USc2S6 (P-31m)
functional: ML-r²SCAN
magnon bandwidth: 27 meV

Be<sub>2</sub>Sn<sub>2</sub>AsP<sub>3</sub> (C2), hydrogen interstitial defect (H<sub>i</sub>)
functional: ML-r²SCAN, against HSE06's band edges
defect's deepest level, from the nearer band edge: 0.440 eV

Ti<sub>2</sub>MnNiGe<sub>2</sub> (P2<sub>1</sub>/m)
functional: ML-r²SCAN+rVV10
cohesive energy with spin-orbit coupling: 4.94 eV/atom

BaAg<sub>6</sub>Sn<sub>2</sub> (P4/mmm)
functional: ML-r²SCAN+rVV10
longitudinal sound speed: 3.40 km/s

BaMoF<sub>6</sub> (R-3m)
functional: ML-r²SCAN
estimated least direct gap slope with log volume: 0.04 eV

KP<sub>4</sub>O<sub>6</sub>Br (P6/mmm), at 300 K
functional: ML-r²SCAN+rVV10
heat capacity weighted anharmonic linewidth percent of frequency: 3.58

Co<sub>2</sub>SnGeAs<sub>2</sub> (F-43m), at 300 K
functional: ML-r²SCAN
median free path (heat carriers): 20.1 nm

Mg<sub>3</sub>ZnSe<sub>3</sub>S<sub>2</sub> (C2/m)
functional: ML-r²SCAN+rVV10
mean phonon frequency: 187 cm-1